Formula	Symmetry	Functional	Predicted band-gap deformation potential dE_g/d ln V [eV]
Ba2NiF6	P-3m1	ML-r2SCAN+U	-0.65
K2AgAlH6	R-3m	ML-r²SCAN	-1.72
tetragonal Mn4BaSb2O12	I4/m	ML-r2SCAN+U	-0.05
orthorhombic Lu2CaSe4	Pnma	ML-r²SCAN	3.34
hexagonal SnFeLa3S7	P63	ML-r²SCAN	0.88
orthorhombic Mn2ZrO6	Cmce	ML-r2SCAN+U+rVV10	-4.09
tetragonal Rb2SeBr6	P4/mnc	ML-r2SCAN+rVV10	1.49
AgScSe2	P212121	ML-r²SCAN	2.62
tetragonal YFePa2O8	I-4m2	ML-r2SCAN+U	-1.99
orthorhombic CrMg2BaN4	Pmn21	ML-r²SCAN	-1.66
monoclinic ZrN6H18I7	C2/m	ML-r2SCAN+U+rVV10	0.91
triclinic C16H12FIO3S	P-1	ML-r2SCAN+rVV10	1.30
triclinic Pt2Hg2Ga8TiS20	P-1	ML-r2SCAN+rVV10	0.01
hexagonal barium platinate	P63mc	ML-r²SCAN	0.09
C10H16N2O8	P-1	ML-r2SCAN+rVV10	1.18
triclinic Bi8H7EuSe9S	P-1	ML-r2SCAN+rVV10	0.14